Machine-learning estimates, not calculations

hexagonal Mo₂GaC(101̄0)/cubic TaC(100)
functional: ML-estimated r2SCAN+rVV10
W_sep: 1.86 J/m2